compound; theory; remark; effective work function [eV]
crystalline PtWN2 electrode on a-HfO2, with 7 interfacial O atoms per nm²; ML-r2SCAN; "a learned potential made the glass; this method failed a lab check"; 5.5
PdTi electrode on a-Al2O3; ML-r2SCAN; "a learned potential made the glass; this method failed a lab check"; 4.0
crystalline RhC electrode on a-Al2O3; ML-r2SCAN; "a learned potential made the glass; this method failed a lab check"; 4.5
Ru3Zr electrode on a-SiO2; ML-r2SCAN; "a learned potential made the glass; this method failed a lab check"; 4.1
GaNb on amorphous SiO2; ML-r2SCAN; "a learned potential made the glass; this method failed a lab check"; 4.3
Ta3Os electrode on a-HfO2; ML-r2SCAN; "a learned potential made the glass; this method failed a lab check"; 3.8
largely disordered CdZr electrode on a-Al2O3; ML-r2SCAN; "a learned potential made the glass; this method failed a lab check"; 3.6
crystalline W3SiC4 electrode on a-SiO2; ML-r2SCAN; "a learned potential made the glass; this method failed a lab check"; 4.3
largely disordered AlNi electrode on a-Al2O3, with 4.5 interfacial O atoms per nm²; ML-r2SCAN; "a learned potential made the glass; this method failed a lab check"; 4.1
crystalline Ti3MoN4 on amorphous HfO2; ML-r2SCAN; "a learned potential made the glass; this method failed a lab check"; 3.8
Mo3Ti electrode on a-HfO2; ML-r2SCAN; "a learned potential made the glass; this method failed a lab check"; 3.8
largely disordered CrHf on amorphous HfO2; ML-r2SCAN; "a learned potential made the glass; this method failed a lab check"; 3.6
Ca3Si electrode on a-ZrO2; ML-r2SCAN; "a learned potential made the glass; this method failed a lab check"; 3.5
crystalline RhW electrode on a-HfSiO4; ML-r2SCAN; "a learned potential made the glass; this method failed a lab check"; 4.7
MnTa electrode on a-HfO2; ML-r2SCAN; "a learned potential made the glass; this method failed a lab check"; 3.8
crystalline Hf3ZrC4 electrode on a-Al2O3; ML-r2SCAN; "a learned potential made the glass; this method failed a lab check"; 4.6
crystalline TaZr on amorphous Al2O3; ML-r2SCAN; "a learned potential made the glass; this method failed a lab check"; 3.7
Co3W electrode on a-ZrO2; ML-r2SCAN; "a learned potential made the glass; this method failed a lab check"; 4.3
crystalline Ti3Ta electrode on a-ZrO2; ML-r2SCAN; "a learned potential made the glass; this method failed a lab check"; 3.6
BaCu on amorphous SiO2; ML-r2SCAN; "a learned potential made the glass; this method failed a lab check"; 2.8
crystalline MoZrC2 electrode on a-Al2O3; ML-r2SCAN; "a learned potential made the glass; this method failed a lab check"; 4.0
Y3Hf electrode on a-HfO2; ML-r2SCAN; "a learned potential made the glass; this method failed a lab check"; 3.3
HfLa electrode on a-HfO2; ML-r2SCAN; "a learned potential made the glass; this method failed a lab check"; 3.3
CaLu on amorphous Al2O3; ML-r2SCAN; "a learned potential made the glass; this method failed a lab check"; 3.3